Machine-learning estimates, not calculations

monoclinic HfO2 (P21/c), Mn at an interstitial site with the Sr_Hf substitutional defect as its nearest neighbour | ML-predicted HSE06 | binding energy (positive if they attract) (Sr_Hf(-2) + Mn_i(+1) → Sr_Hf–Mn_i(-1)) 0.91 eV
4H-SiC (P63mc), complex of P substituting for C and an extra, interstitial Cl atom | ML-estimated HSE06 | charge-neutral pair binding energy 2.04 eV